Estimates from a network trained on simulations for materials that may not exist (not calculations).

Task: estimate the ML-r²SCAN with HSE06's shift result for amorphous Sc58Si22P20 oxide (remark: a learned potential made the glass; this method failed a lab check).
Answer: predicted Tauc gap 5.96 eV

Task: estimate the ML-r²SCAN with HSE06's shift result for glassy arsenic-tellurium-selenium (25 at.% As, 41 at.% Te and 34 at.% Se) (remark: a learned potential made the glass; this method failed a lab check).
Answer: predicted Tauc gap 0.89 eV

Q: What does ML-r²SCAN with HSE06's shift give for glassy Hf30.6Sr4.2O65.3 (remark: a learned potential made the glass; this method failed a lab check)?
A: The predicted Tauc gap is 5.52 eV.

Q: What does ML-r²SCAN with HSE06's shift give for amorphous Ge87Zn13 oxide (remark: a learned potential made the glass; this method failed a lab check)?
A: The predicted Tauc gap is 4.34 eV.

Q: What does ML-r²SCAN with HSE06's shift give for glassy germanium-tellurium-sulfur (38 at.% Ge, 11 at.% Te and 51 at.% S) (remark: a learned potential made the glass; this method failed a lab check)?
A: The predicted Tauc gap is 1.39 eV.

Q: What does ML-r²SCAN with HSE06's shift give for glassy Si30.5Ca13.1O21.5N35 (remark: a learned potential made the glass; this method failed a lab check)?
A: The predicted Tauc gap is 4.82 eV.

Q: What does ML-r²SCAN with HSE06's shift give for glassy La42.1O47.5N10.4 (remark: a learned potential made the glass; this method failed a lab check)?
A: The predicted Tauc gap is 3.02 eV.

Q: What does ML-r²SCAN with HSE06's shift give for amorphous Si61P27Zr12 oxide (remark: a learned potential made the glass; this method failed a lab check)?
A: The predicted Tauc gap is 6.12 eV.

Task: estimate the ML-r²SCAN with HSE06's shift result for amorphous Si45Ti31Zn24 oxide (remark: a learned potential made the glass; this method failed a lab check).
Answer: predicted Tauc gap 4.50 eV

Task: estimate the ML-r²SCAN with HSE06's shift result for glassy Al13In12.2Si9.5B3.4O61.9 (remark: a learned potential made the glass; this method failed a lab check).
Answer: predicted Tauc gap 3.92 eV

Q: What does ML-r²SCAN with HSE06's shift give for glassy Al26.7Si14.4O38.9N20 (remark: a learned potential made the glass; this method failed a lab check)?
A: The predicted Tauc gap is 5.09 eV.

Q: What does ML-r²SCAN with HSE06's shift give for glassy silver-germanium-tellurium-sulfur (5 at.% Ag, 7 at.% Ge, 68 at.% Te and 20 at.% S) (remark: a learned potential made the glass; this method failed a lab check)?
A: The predicted Tauc gap is 0.51 eV.

Task: estimate the ML-r²SCAN with HSE06's shift result for glassy Hf13.2Zr11.7Al7.8Mg2.8O64.4 (remark: a learned potential made the glass; this method failed a lab check).
Answer: predicted Tauc gap 5.37 eV

Task: estimate the ML-r²SCAN with HSE06's shift result for glassy Hf34.4Ba3.4O42.3N19.9 (remark: a learned potential made the glass; this method failed a lab check).
Answer: predicted Tauc gap 3.59 eV

Task: estimate the ML-r²SCAN with HSE06's shift result for glassy Si16.7Al11.3Ca10.9O61.2 (remark: a learned potential made the glass; this method failed a lab check).
Answer: predicted Tauc gap 6.38 eV

Q: What does ML-r²SCAN with HSE06's shift give for glassy arsenic-antimony-tellurium (22 at.% As, 60 at.% Sb and 18 at.% Te) (remark: a learned potential made the glass; this method failed a lab check)?
A: The predicted Tauc gap is 0.27 eV.